ZrZnY2O6 (space group P-1) by ML-r²SCAN, with HSE06's ε∞ -> static permittivity 18.7